# Approximate values from a learned model for materials that may not exist

With ML-r2SCAN, we obtain for barium palladium antimonide (Ba2Pd2Sb3) [C2/m, #12] a universal anisotropy index A^U of 0.7.